Compound  Space group  System  Theory  Remark  Result
Hg dissolved in Co (hcp) at 650 K  -  -  ML-DFT-r2SCAN  -  grain boundary segregation free energy -0.63 eV
V2N  P-31m  (0001) surface  ML-RPBE  -  RPBE-calculated adsorption energy E_ads for CO -2.37 eV
monoclinic CrCuS4Zr(101) surface  P2  from the bulk band edges  ML-DFT-r2SCAN  -  ionization potential (IP) 5.58 eV
Cu(111) on ZrO2(−111) (baddeleyite structure)  -  -  ML-r2SCAN+rVV10  this method failed a lab check  ideal work of separation 0.98 J m-2
Li2B3O4N  P4/ncc  -  ML-r2SCAN, quasi-harmonic to first order  -  r²SCAN orientation-averaged coefficient of linear thermal expansion at 300 K 10.1 ppm/K
cubic AuS2  Pa-3  gold–sulfur anti-site defect pair, charge: 0  ML-DFT-r2SCAN  -  swap energy ΔE_swap for two nearby atoms 1.38 eV
MoSSe monolayer (Se side down) contacted by Ru(0001)  -  -  ML-r2SCAN+rVV10 with HSE06 band edges  this method failed a lab check  Schottky barrier to the conduction band 0.93 eV
monoclinic GaGeSm2(001) surface  P2_1/m  -  ML-DFT-r2SCAN  -  surface energy σ 0.90 J m-2
orthorhombic Ba2F5Mn2(130) surface  Pbam  -  ML-DFT-r2SCAN  -  ionization potential (IP) 2.71 eV
P63/mmc La(0001) on P3121 AlPO4(0001)  -  -  ML-r2SCAN+rVV10 with HSE06 band edges  this method failed a lab check  Schottky barrier to the conduction band 2.07 eV
monoclinic NiO7P2  P2_1  -  ML-r2SCAN+U  -  ε(0) 11.7
Mn2Nb7Ni2SbO26  P-1  (001) surface, from the bulk band edges  ML-r2SCAN+U  -  ionization potential (IP) 7.23 eV
hexagonal As2Ca2In2Te  P6_3/mmc  -  ML-r2SCAN+rVV10  -  bulk elastic modulus 50.0 GPa
non-crystalline La-Zn-O (cation ratio La:Zn = 79:21)  -  -  ML-r2SCAN with HSE06's shift  a learned potential made the glass; this method failed a lab check  estimated optical band gap (Tauc) 4.53 eV
Ta2Ni on ZnS(001)  -  -  ML-DFT-r2SCAN  -  interfacial energy 0.69 J m-2
α-In2Se3 monolayer (tetrahedral In down) contacted by TiN(100)  -  -  ML-r2SCAN+rVV10  -  unrelaxed interfacial cleavage energy 0.57 J m-2